Estimates for ideal, clean interfaces

P4/mmm CoPt(001) on P-1 HfZrO4(101) [baddeleyite (-101)] by ML-estimated r2SCAN+rVV10 (remark: this method failed a lab check: work of separation) -> separation work 1.5 J/m²
Pt2Ge3(100) (Pnma)/V3B4(112) (Immm) by ML-estimated r2SCAN+rVV10 -> separation work 3.07 J/m²
GaSb(100) (F-43m)/LaSF(001) (P4/nmm) by ML-estimated r2SCAN+rVV10 -> separation work 0.42 J/m²
Au(110) (Fm-3m)/BaAgSb(10-10) (P63/mmc) by ML-estimated r2SCAN+rVV10 (remark: this method failed a lab check: work of separation) -> separation work 1.61 J/m²
Fm-3m Na2O(111) on Cmc21 K2Se3(110) by ML-estimated r2SCAN+rVV10 -> separation work 0.3 J/m²
Ti2AlN(10-10) (P63/mmc)/Ba2ZrO4(110) (I4/mmm) by ML-estimated r2SCAN+rVV10 (remark: this method failed a lab check: work of separation) -> separation work 0.98 J/m²
Fm-3m Au(100) on C2/m HgCdO2(11-1) by ML-estimated r2SCAN+rVV10 (remark: this method failed a lab check: work of separation) -> separation work 1.24 J/m²
Pd20Te7(01-12) (R-3)/HfTe3(001) (P21/m) by ML-estimated r2SCAN+rVV10 -> separation work 0.97 J/m²